About these data: all values are estimated by a machine-learned model of the named method and are neither calculated nor measured. Some random noise has been added.

The ML-estimated hybrid DFT (HSE06) functional places the complex binding energy (positive if bound) for neutral defects for La incorporated on the Si sublattice adjacent to interstitial Ru in zincblende Si₀.₅Ge₀.₅ (atomically ordered alloy) at 2.2 eV.
For Sb on Si's site next to interstitial Pt in zinc-blende SiGe (F-43m, an ordered alloy), the ML-estimated hybrid DFT (HSE06) Eb for neutral pair from neutral constituents (energy cost of separating the pair) is 0.5 eV.
The ML-estimated hybrid DFT (HSE06) value of the pairing energy for neutral defects (energy released on pairing) for Cl on Ge's site next to interstitial Ta in diamond-cubic Ge (Fd-3m) is 2.4 eV.
The interfacial segregation energy (energy at the preferred interface site, taking the semiconductor interior as zero) for a single selenium atom replacing Si where calcium monosilicide meets silicon(110) (remark: an idealized interface), according to ML-estimated DFT (r2SCAN), is -2.3 eV.
For the Ru_Mo substitutional defect and the Mo monovacancy side by side in 1L-MoSe2, ML-estimated hybrid DFT (HSE06) gives the binding energy (separated minus paired, all defects neutral) as about 0.9 eV.
For sulfur occupying one Si site at the junction of La5Si3 (relaxed from COD 1531377) and silicon(001) (remark: an idealized interface), the ML-estimated DFT (r2SCAN) interface segregation energy is -4.43 eV.
Our ML-estimated r²SCAN+rVV10 estimate of the relaxed work of separation (impurity left on the energetically preferred surface) for an interface holding 2/3 ML of carbon between tin(100) and titanium nitride (001) (remark: this method has passed no lab check, and failed one on pairs that react) is about 1.07 J/m2.
As for aluminum at an interstitial site at the germanium(110) face beneath a layer of tantalum carbide (rock salt) (remark: an idealized interface), the interfacial segregation energy with ML-estimated DFT (r2SCAN) comes out at about -2.6 eV.
Turning to the carbon-palladium pair (C(Si)–Pd(Si)) in Si-I, the ML-estimated hybrid DFT (HSE06) binding energy (positive if they attract) (between neutral defects) amounts to 0.72 eV.
ML-estimated DFT (r2SCAN) predicts the best-site segregation energy (interface minus semiconductor interior) for boron substituting for Si at the buried interface of Nb3Au2-covered SiGe(110) (remark: an idealized interface) to be -1.3 eV.
With exchange and correlation described by ML-estimated hybrid DFT (HSE06), the defect-defect binding energy for an adsorbed aluminum atom with the La_Te substitutional defect as its nearest neighbour in 1L-MoTe2 (remark: all defects neutral) is 1.7 eV.
At the ML-estimated hybrid DFT (HSE06) level, the binding energy (positive if they attract) (between neutral defects) for a pair made of Li on a lattice site and W in an interstitial position in elemental silicon is 3.03 eV.
ML-estimated hybrid DFT (HSE06) puts the association energy for neutral pair from neutral constituents (energy released on pairing) for a vacancy of Ce next to Mn on Ce's site in ceria (CeO2) (Fm-3m) at about 0.8 eV.
